ML estimates for known or invented materials.

amorphous silicon magnesium zirconium oxynitride (Mg/(Si+Mg+Zr) = 0.16, Zr/(Si+Mg+Zr) = 0.14, N/(N+O) = 0.43)
functional: ML-r²SCAN with HSE06's shift
remark: a learned potential made the glass; this method failed a lab check
predicted band gap energy by the Tauc method: 3.96 eV